Estimated by a model fitted to DFT

Calculations on tetragonal TiSb2 (101) on a NaCl-type ThGe (100) substrate with ML-predicted r²SCAN+rVV10 yield a work of interfacial separation of 1.57 J m⁻².
With ML-predicted r²SCAN+rVV10, we obtain for β′-NbRu (111) on a hcp Os (0001) substrate a work of interfacial separation of 5.13 J m⁻².
Calculations on Fd-3m ZrMo2(100) on Cmc21 Ca3Ti2O7(100) with ML-predicted r²SCAN+rVV10 (remark: this method failed a lab check: work of separation) yield a work of interfacial separation of 2.1 J m⁻².
With ML-predicted r²SCAN+rVV10, we obtain for α-CdP2 (110) on a monoclinic HfSe3 (10-1) substrate a work of interfacial separation of 0.54 J m⁻².
Calculations on orthorhombic FeAl3Si2 (001) on a hexagonal Tm (0001) substrate with ML-predicted r²SCAN+rVV10 yield a work of interfacial separation of 3.28 J m⁻².
Calculations on cubic HfPdSn (110) on a tetragonal CuInSe2 (101) substrate with ML-predicted r²SCAN+rVV10 yield a work of interfacial separation of 1.74 J m⁻².
Calculations on orthorhombic Pd3S (001) on a cubic C (111) substrate with ML-predicted r²SCAN+rVV10 (remark: this method failed a lab check: work of separation) yield a work of interfacial separation of 3.26 J m⁻².
With ML-predicted r²SCAN+rVV10, we obtain for Ca (001) deposited on HfC (110) (remark: this method has passed no lab check, and failed one on pairs that react) a work of separation (WoS) of 2.72 J m⁻².
Calculations on α-MoGe2 (101) on a TiSi2 (010) [Cmcm] substrate with ML-predicted r²SCAN+rVV10 yield a work of interfacial separation of 3.53 J m⁻².
With ML-predicted r²SCAN+rVV10, we obtain for Pm-3m ScRh3(100) on I4/mcm Ta2B(101) a work of interfacial separation of 5.75 J m⁻².
Calculations on L10 MnPt (001) on a cubic Si (100) substrate with ML-predicted r²SCAN+rVV10 (remark: this method failed a lab check: work of separation) yield a work of interfacial separation of 4.14 J m⁻².
Calculations on tetragonal K2MgH4 (001) on a tetragonal Cu2ZnSnSe4 (100) substrate with ML-predicted r²SCAN+rVV10 yield a work of interfacial separation of 0.57 J m⁻².
With ML-predicted r²SCAN+rVV10, we obtain for monoclinic Cu2GeS3 (010) on a hexagonal BN (0001) substrate a work of interfacial separation of 0.27 J m⁻².
Calculations on monoclinic Pt6Si5 (001) on a monoclinic Ir4Si5 (10-1) substrate with ML-predicted r²SCAN+rVV10 yield a work of interfacial separation of 3.12 J m⁻².
Calculations on tetragonal CuAl2 (101) on a hexagonal NiSb (10-10) substrate with ML-predicted r²SCAN+rVV10 yield a work of interfacial separation of 1.74 J m⁻².
Calculations on scheelite-type CaZnF4 (101) on a scheelite CaWO4 (101) substrate with ML-predicted r²SCAN+rVV10 yield a work of interfacial separation of 1.75 J m⁻².
Calculations on tetragonal WB (001) on a rhombohedral BiFeO3 (11-20) substrate with ML-predicted r²SCAN+rVV10 (remark: this method failed a lab check: work of separation) yield a work of interfacial separation of 1.95 J m⁻².
With ML-predicted r²SCAN+rVV10, we obtain for tetragonal BaTe3 (100) on an orthorhombic Cs2S3 (110) substrate a work of interfacial separation of 0.42 J m⁻².
Calculations on monoclinic Ta2Se3 (10-1) on a cubic ZrC (100) substrate with ML-predicted r²SCAN+rVV10 yield a work of interfacial separation of 0.96 J m⁻².
With ML-predicted r²SCAN+rVV10, we obtain for antiperovskite Ti3AlN (110) on a cubic VN (100) substrate a work of interfacial separation of 4.17 J m⁻².
Calculations on Pm-3m SrMg(111) on F-43m BeSe(110) with ML-predicted r²SCAN+rVV10 (remark: this method failed a lab check: work of separation) yield a work of interfacial separation of 0.84 J m⁻².
Calculations on TaN (10-10) [P-6m2] on a hexagonal Sr (0001) substrate with ML-predicted r²SCAN+rVV10 yield a work of interfacial separation of 2.05 J m⁻².
With ML-predicted r²SCAN+rVV10, we obtain for Pt(001) on Ta-ended Ta2B(001) (CuAl2 structure) (remark: this method has passed no lab check, and failed one on pairs that react) a work of separation (WoS) of 6.32 J m⁻².
With ML-predicted r²SCAN+rVV10, we obtain for Pm-3m Ti3InN(111) on Fm-3m Pt(111) a work of interfacial separation of 5.38 J m⁻².
With ML-predicted r²SCAN+rVV10, we obtain for fcc Ag (100) on a cubic TmMg (100) substrate a work of interfacial separation of 2.36 J m⁻².
Calculations on Rh (001) deposited on Y-terminated YB2 (0001) with ML-predicted r²SCAN+rVV10 (remark: this method has passed no lab check, and failed one on pairs that react) yield a work of separation (WoS) of 4.73 J m⁻².
With ML-predicted r²SCAN+rVV10, we obtain for orthorhombic Y3Ge5 (010) on a cubic NaBr (100) substrate (remark: this method failed a lab check: work of separation) a work of interfacial separation of 0.39 J m⁻².
Calculations on cubic ZnSe2 (100) on a cubic CdSe (110) substrate with ML-predicted r²SCAN+rVV10 yield a work of interfacial separation of 0.41 J m⁻².
Calculations on I41md NbP(001) on F-43m NdPdBi(110) with ML-predicted r²SCAN+rVV10 (remark: this method failed a lab check: work of separation) yield a work of interfacial separation of 2.77 J m⁻².
With ML-predicted r²SCAN+rVV10, we obtain for Cmcm FeAl6(100) on I4/mmm TiH2(112) a work of interfacial separation of 1.98 J m⁻².
Calculations on I41md NbP(101) on Pm-3m Pd3Sn(100) with ML-predicted r²SCAN+rVV10 yield a work of interfacial separation of 3.69 J m⁻².
Calculations on trigonal PtSe2 (0001) on a cubic SnF3 (111) substrate with ML-predicted r²SCAN+rVV10 (remark: this method failed a lab check: work of separation) yield a work of interfacial separation of 0.18 J m⁻².